Values estimated by a neural network for known or invented materials (not calculations)

Formula; Method; Remark; Ideal work of separation with unrelaxed surfaces [J/m^2]
largely disordered Tl on amorphous HfO2; ML-r2SCAN meta-GGA; a learned potential made the glass; 0.3
crystalline CaPt on amorphous HfSiO4; ML-r2SCAN meta-GGA; a learned potential made the glass; 2.3
Ru3Fe on amorphous HfO2; ML-r2SCAN meta-GGA; a learned potential made the glass; 2.0
Al3Ta/ZrO2 interface, with 2 interfacial O atoms per nm²; ML-r2SCAN meta-GGA; a learned potential made the glass; 2.6
GeIr on amorphous Al2O3; ML-r2SCAN meta-GGA; a learned potential made the glass; 0.9
Ru3Cr on amorphous SiO2; ML-r2SCAN meta-GGA; a learned potential made the glass; 1.0
Sn3Ag/HfO2 interface; ML-r2SCAN meta-GGA; a learned potential made the glass; 0.4
crystalline Mo3Zn on amorphous HfSiO4; ML-r2SCAN meta-GGA; a learned potential made the glass; 1.5
Ir3V/HfO2 interface; ML-r2SCAN meta-GGA; a learned potential made the glass; 2.4
crystalline Hf3VC4 on amorphous Al2O3; ML-r2SCAN meta-GGA; a learned potential made the glass; 1.4
Tc3Ni/HfO2 interface; ML-r2SCAN meta-GGA; a learned potential made the glass; 2.4
Tc3Co/SiO2 interface; ML-r2SCAN meta-GGA; a learned potential made the glass; 1.3
largely disordered HfRu on amorphous ZrO2 with 2 O/nm² between them; ML-r2SCAN meta-GGA; a learned potential made the glass; 4.4
AlZr/ZrO2 interface, with 7 interfacial O atoms per nm²; ML-r2SCAN meta-GGA; a learned potential made the glass; 3.1
crystalline ZrPtC2/SiO2 interface; ML-r2SCAN meta-GGA; a learned potential made the glass; 1.0
AlMg on amorphous HfSiO4; ML-r2SCAN meta-GGA; a learned potential made the glass; 1.4
OsZr/ZrO2 interface; ML-r2SCAN meta-GGA; a learned potential made the glass; 3.8
Mo3Hf/ZrO2 interface; ML-r2SCAN meta-GGA; a learned potential made the glass; 3.4
crystalline NbTaC2/HfO2 interface; ML-r2SCAN meta-GGA; a learned potential made the glass; 1.8
PtV on amorphous HfSiO4; ML-r2SCAN meta-GGA; a learned potential made the glass; 1.6
Al3Mo/Al2O3 interface; ML-r2SCAN meta-GGA; a learned potential made the glass; 1.4
Al3Ir/HfO2 interface, with 7 interfacial O atoms per nm²; ML-r2SCAN meta-GGA; a learned potential made the glass; 3.3
NiPt/HfO2 interface, with 2 interfacial O atoms per nm²; ML-r2SCAN meta-GGA; a learned potential made the glass; 2.1
AgZr/HfO2 interface; ML-r2SCAN meta-GGA; a learned potential made the glass; 2.1
NbSr/Al2O3 interface; ML-r2SCAN meta-GGA; a learned potential made the glass; 2.3
Ir3Cr/HfO2 interface; ML-r2SCAN meta-GGA; a learned potential made the glass; 2.3
crystalline VC on amorphous Al2O3; ML-r2SCAN meta-GGA; a learned potential made the glass; 0.8
Al3Ta on amorphous ZrO2; ML-r2SCAN meta-GGA; a learned potential made the glass; 2.1
Y3La/ZrO2 interface; ML-r2SCAN meta-GGA; a learned potential made the glass; 4.5
Cr3Pd/SiO2 interface; ML-r2SCAN meta-GGA; a learned potential made the glass; 0.8
Bi3Au/Al2O3 interface; ML-r2SCAN meta-GGA; a learned potential made the glass; 0.2
BeAu/HfO2 interface; ML-r2SCAN meta-GGA; a learned potential made the glass; 2.7